Surrogate-model predictions

- m-HfO2, one Mn atom in an interstitial position paired with an interstitial H atom at nearest-neighbour distance: estimated HSE06 binding energy for all-neutral constituents 2.13 eV